Learned estimates of DFT results for materials that may not exist (not first-principles results).

Crystal  Space group  System  Functional  Remark  Result
MgRh3B2  P6/mmm  -  ML-DFT-r2SCAN  -  states at the Fermi level 0.172 per eV per atom
Si3As2Se9  Pnma  (100) surface  ML-r²SCAN+rVV10  -  estimated gap at face 1.50 eV
Rh2SO6  Ibam  -  ML-DFT-r2SCAN  -  highest longitudinal phonon frequency at gamma 1090 cm-1
PdRh3SiAs  Cmcm  -  ML-DFT-r2SCAN  -  absorption of a small sphere in water (700 to 1350 nm) 5.35 μm²/μm³
CaLa2Se4  Fd-3m  -  ML-r²SCAN+rVV10  -  estimated least direct gap slope with log volume 0.77 eV
HfTiBi  I4mm  -  ML-DFT-r2SCAN  -  reflectance (650 nm) 53.8 %
a-La0.63Ti0.37OxNy (N/(N+O) = 0.16)  -  -  ML-r²SCAN+rVV10  a learned potential made the glass  mean coordination of the cations 6.16
Ti3W5Se6  P21/m  -  ML-DFT-r2SCAN  -  elastic constant (C11) 129 GPa
Sr2Hf8ScSnO8  P21/c  neutral O vacancy  ML-DFT-r2SCAN  -  change of the net moment by a vacancy 0.001 μB
HfAgAu6  C2/m  -  ML-DFT-r2SCAN  -  magnetic moment 0.000 μB per atom
V2Se3  P21/m  -  ML-DFT-r2SCAN  -  transverse sound speed 2.67 km/s
Ir2TiSn  Fm-3m  -  ML-DFT-r2SCAN  -  formation energy with spin-orbit coupling -0.49 eV/atom
Sr2TeBr2  I4/mmm  -  ML-DFT-r2SCAN  -  hole mass (in the ab plane) 0.68 m_e
R-3m Ba2NF (0001) on a R3m MoS2 (0001) substrate, lattice match 2  -  -  ML-r²SCAN+rVV10  -  interface dipole -1.70 eV
CaSeO4  Pnma  -  ML-DFT-HSE06  -  estimated band gap with spin-orbit coupling 6.00 eV
LuNO3  Cc  -  ML-r²SCAN+U shifted to the HSE06 gap  -  estimated onset above band gap 0.096 eV